Estimates, from a fitted model

# ML-estimated Vickers hardness H_V [GPa]; ML-estimated highest phonon frequency ω_max [cm^-1]
Sn4Ir3 is 5.9 220
gallium nickel phosphide (GaNi₅P₂) is 6.6 420
Mn2.15Ir4.8S0.2B2 is 7.2 530
iron cobalt germanide (Fe₃CoGe) is 4.97 300
Ta4AgC3 is 9.0 710
strontium cobalt silicide (Sr₂Co₄Si₃) is 7.0 400
Nb₃Ge₀.₉₇Si₀.₀₃ is 8.0 220
scandium iridium cadmium silicide (Sc₂Ir₂Cd₄Si) is 5.2 350
gadolinium hafnium nitride (Gd₄HfN₅) is 13.9 510
AgRuHoCoPd is 3.76 260
neodymium cobalt silicide (Nd₂CoSi₂) is 6.8 360
intermetallic PdCo₃ is 1.97 260
Mo0.95Fe0.05 is 3.31 280
intermetallic CuHg₂GaZr₄ is 4.68 240
P₂.₇₁Mn₀.₂₉ (P6₃/mmc, hexagonal) is 6.4 520
TiC₀.₉₅N₀.₀₅ is 30.7 630